Surrogate-model predictions

α-Al2O3, Br on O's site next to Nb on Al's site by ML-HSE06 -> binding energy of the pair in charge state -1 2.06 eV
hexagonal La2O3, interstitial Cr next to interstitial K by ML-estimated HSE06 -> stabilization energy of the pair in Cr_i(+4) + K_i(+1) → Cr_i–K_i(+5) -0.28 eV
4H-SiC, Be substituting for Si next to Sb substituting for Si by ML-predicted HSE06 -> binding energy (positive if they attract) (between neutral defects) 3.4 eV
HfO2 (Pca21), complex of a Cd_Hf substitution and an yttrium atom occupying a hafnium site by ML-HSE06 -> neutral-state association energy 0.72 eV
beta-Ga2O3 (C2/m), nearest-neighbor pair of a Li_i interstitial and a Ga atom at an interstitial site by ML-predicted HSE06 -> binding energy (positive if they attract) (Ga_i(+1) + Li_i(+1) → Ga_i–Li_i(+2)) -0.13 eV
silicon, complex of a vacancy left by a missing Si atom and an extra Fe atom between lattice sites at nearest-neighbour separation by ML-HSE06 -> pair binding energy at total charge -1 2.02 eV
monoclinic ZrO2, Cd_Zr-Mg_Zr pair by ML-HSE06 -> E_B (neutral) 0.96 eV
wurtzite AlN (P63mc), nearest-neighbour configuration of a single Br atom replacing N and the Ca_Al substitutional defect by estimated HSE06 -> binding energy (Fermi level at the conduction band's bottom) 0.39 eV
cuprite Cu2O, N on O's site next to P on O's site by ML-estimated HSE06 -> binding energy (positive if they attract) (between neutral defects) 0.93 eV
zinc-blende InP, Hf substituting for In next to a single Ba atom replacing In by ML-estimated HSE06 -> binding energy of the neutral pair 1.46 eV
ceria (CeO2) (#225), complex formed by vanadium at an interstitial site and iron at the cerium position by estimated hybrid DFT (HSE06) -> E_bind for Fe_Ce^{2-} + vanadium_i^{+} → (Fe_Ce-vanadium_i)^{-} (energy released on pairing) 1.88 eV
zinc-blende GaAs, nearest-neighbor pair of a Be interstitial and Zn substituting for Ga by surrogate HSE06 -> equilibrium binding energy at the valence band's top 0.94 eV